Values estimated by a neural network for possibly hypothetical materials (not calculations)

Within ML-r²SCAN, the amorphous SiO₂/HfO₂ interface modified by an oxide layer of 50 at.% Ca and 50 at.% Sc on a cation basis (remark: a learned potential made the glass; this method failed a lab check; the HfO2 is largely crystalline) is found to have a threshold voltage shift of -0.524 V.
Within ML-r²SCAN, the amorphous SiO₂/HfO₂ interface modified by an oxide layer of 75 at.% Rb and 25 at.% Li on a cation basis (remark: a learned potential made the glass; this method failed a lab check; the HfO2 is largely crystalline) is found to have a threshold voltage shift of -1.983 V.